Machine-learning estimates, not calculations

1. orthorhombic W2C(101) on top of hexagonal Hf5Ge3(0001): ML-predicted r2SCAN+rVV10 ideal work of separation 4.57 J/m²
2. Pm-3m ScAl3(100) on Pm-3m LaPd3(100): ML-predicted r2SCAN+rVV10 ideal work of separation 4.94 J/m²
3. cubic ZrRu(110) on top of rhombohedral NaRhO2(0001): ML-predicted r2SCAN+rVV10 (remark: this method failed a lab check: work of separation) ideal work of separation 0.91 J/m²
4. Cu(111)/baddeleyite-type ZrO2(111) interface: ML-predicted r2SCAN+rVV10 (remark: this method failed a lab check: a work of adhesion's change between two substrates) ideal work of separation 0.99 J/m²
5. cubic HfN(100) on top of C15 YNi2(100): ML-predicted r2SCAN+rVV10 ideal work of separation 2.58 J/m²
6. Fm-3m Co2MnGa(100) on P63/mmc WSe2(0001): ML-predicted r2SCAN+rVV10 (remark: this method failed a lab check: work of separation) ideal work of separation 1.19 J/m²
7. Pbca HfO2(010) on P2/c MgWO4(110): ML-predicted r2SCAN+rVV10 ideal work of separation 1.85 J/m²
8. hexagonal PtSn(10-11) on top of trigonal BaMg2As2(0001): ML-predicted r2SCAN+rVV10 (remark: this method failed a lab check: work of separation) ideal work of separation 1.81 J/m²
9. Ni(001)/CaTiO3(001) interface: ML-predicted r2SCAN+rVV10 (remark: this method failed a lab check: a work of adhesion's change between two substrates) ideal work of separation 1.6 J/m²
10. rhombohedral Ni3Se2(10-11) on top of cubic TiN(100): ML-predicted r2SCAN+rVV10 ideal work of separation 1.35 J/m²
11. hexagonal InN(11-20) on top of orthorhombic RuP2(101): ML-predicted r2SCAN+rVV10 ideal work of separation 2.92 J/m²
12. AuCu3-type TmIn3(110) on top of cubic Sc3InN(110): ML-predicted r2SCAN+rVV10 ideal work of separation 2.5 J/m²
13. P4/mmm CoPt(100) on Ia-3 Dy2O3(110): ML-predicted r2SCAN+rVV10 (remark: this method failed a lab check: work of separation) ideal work of separation 2.17 J/m²
14. Mn5Si3-type Y5Si3(10-10) on top of cubic SnF3(110): ML-predicted r2SCAN+rVV10 (remark: this method failed a lab check: work of separation) ideal work of separation 3 J/m²
15. C2/m Ni3Sn4(20-1) on I4/mmm Ba2ZnN2(101): ML-predicted r2SCAN+rVV10 (remark: this method failed a lab check: work of separation) ideal work of separation 1.48 J/m²
16. Cmcm BaPd(010) on Fm-3m PmPo(100): ML-predicted r2SCAN+rVV10 ideal work of separation 1.12 J/m²
17. monoclinic Ta6S(001) on top of Heusler Co2MnSn(110): ML-predicted r2SCAN+rVV10 ideal work of separation 4.4 J/m²
18. hexagonal Be(0001) on top of δ-NbN(100): ML-predicted r2SCAN+rVV10 ideal work of separation 2.2 J/m²
19. P-3m1 SrMg2As2(10-11) on P4/nmm BaHCl(101): ML-predicted r2SCAN+rVV10 ideal work of separation 0.72 J/m²
20. β-WP2(010) on top of hexagonal TiSe(10-10): ML-predicted r2SCAN+rVV10 ideal work of separation 0.89 J/m²
21. orthorhombic SrHfO3(010) on top of tetragonal BaSrTi2O6(100) [perovskite (110)]: ML-predicted r2SCAN+rVV10 ideal work of separation 1.34 J/m²
22. Pm-3m FeNi3(100) on I4/mcm Nb5Ge3(110): ML-predicted r2SCAN+rVV10 ideal work of separation 4.84 J/m²
23. rhombohedral B13C2(01-12) on top of orthorhombic LaCrO3(100): ML-predicted r2SCAN+rVV10 (remark: this method failed a lab check: work of separation) ideal work of separation 3.25 J/m²
24. cubic RuAl(110) on top of hexagonal SrAs(10-10): ML-predicted r2SCAN+rVV10 (remark: this method failed a lab check: work of separation) ideal work of separation 2.29 J/m²